Machine-learning estimates, not calculations

Task: estimate the surrogate r2SCAN+rVV10 result for MgAu(111) [Pm-3m] covered by TiB2(10-11) [P6/mmm].
Answer: work of separation 2.16 J/m²

Q: What does surrogate r2SCAN+rVV10 give for YSi(111) [Cmcm] covered by NbB(010) [Cmcm]?
A: The work of separation is 3.39 J/m².

Task: estimate the surrogate r2SCAN+rVV10 result for RbBr(100) [Fm-3m] covered by SrWO4(101) [I41/a].
Answer: work of separation 0.42 J/m²

Q: What does surrogate r2SCAN+rVV10 give for Nb2Se(100) [C2/m] covered by Fe(110) [Im-3m]?
A: The work of separation is 3.05 J/m².

Q: What does surrogate r2SCAN+rVV10 give for AlP(111)B [F-43m] covered by TiTe2(0001) [P-3m1] (remark: this method failed a lab check: work of separation)?
A: The work of separation is 0.24 J/m².

Task: estimate the surrogate r2SCAN+rVV10 result for Ti4O5(101) [I4/m] covered by PtSn(10-11) [P63/mmc].
Answer: work of separation 3.35 J/m²

Q: What does surrogate r2SCAN+rVV10 give for ZrN(100) [Fm-3m] covered by Co2Si(101) [Pnma]?
A: The work of separation is 3.48 J/m².

Task: estimate the surrogate r2SCAN+rVV10 result for I4/mcm Hf2Ge(112) on Immm CsS(010) (remark: this method failed a lab check: work of separation).
Answer: work of separation 2.22 J/m²

Q: What does surrogate r2SCAN+rVV10 give for BaNb4O6(001) [P4/mmm] covered by TbZn(100) [Pm-3m]?
A: The work of separation is 2.42 J/m².

Task: estimate the surrogate r2SCAN+rVV10 result for ScVO4(101) [I41/amd] covered by CdTe(110) [F-43m].
Answer: work of separation 0.42 J/m²

Q: What does surrogate r2SCAN+rVV10 give for P-6m2 WC(10-11) on R-3m Th3N4(01-15) (remark: this method failed a lab check: work of separation)?
A: The work of separation is 2.67 J/m².

Task: estimate the surrogate r2SCAN+rVV10 result for BaPd(010) [Cmcm] covered by PtSe2(0001) [P-3m1].
Answer: work of separation 1.04 J/m²

Task: estimate the surrogate r2SCAN+rVV10 result for IrO2(100) [P42/mnm] covered by Pt3Ge(112) [I4/mcm].
Answer: work of separation 2.33 J/m²

Q: What does surrogate r2SCAN+rVV10 give for ZrRu(100) [Pm-3m] covered by Hf5Te4(110) [I4/m]?
A: The work of separation is 2.77 J/m².

Q: What does surrogate r2SCAN+rVV10 give for LaRh2(111) [Fd-3m] covered by YH2(110) [Fm-3m]?
A: The work of separation is 2 J/m².

Q: What does surrogate r2SCAN+rVV10 give for F-43m GaAs(110) on Fm-3m SrPo(100)?
A: The work of separation is 0.34 J/m².

Q: What does surrogate r2SCAN+rVV10 give for ZrSe2(0001) [P-3m1] covered by TeO2(110) [P41212]?
A: The work of separation is 0.27 J/m².

Q: What does surrogate r2SCAN+rVV10 give for NdZn(111) [Pm-3m] covered by SrPd5(0001) [P6/mmm]?
A: The work of separation is 3.95 J/m².

Q: What does surrogate r2SCAN+rVV10 give for ZnO2H2(001) [P212121] covered by Ba2ZrS4(001) [I4/mmm]?
A: The work of separation is 1.28 J/m².

Q: What does surrogate r2SCAN+rVV10 give for Pm-3m NbIr3(100) on Pm-3m MgAu(111)?
A: The work of separation is 3.56 J/m².

Task: estimate the surrogate r2SCAN+rVV10 result for PdCoO2(0001) [R-3m] covered by Y5Si3(0001) [P63/mcm].
Answer: work of separation 4.96 J/m²

Q: What does surrogate r2SCAN+rVV10 give for CuSbS2(100) [Pnma] covered by ZrGe2(010) [Cmcm] (remark: this method failed a lab check: work of separation)?
A: The work of separation is 1.86 J/m².

Task: estimate the surrogate r2SCAN+rVV10 result for LaGa2(10-12) [P6/mmm] covered by Ir3Si4(100) [Pnma].
Answer: work of separation 2.58 J/m²

Q: What does surrogate r2SCAN+rVV10 give for LaZn(110) [Pm-3m] covered by AuSn(0001) [P63/mmc]?
A: The work of separation is 2.64 J/m².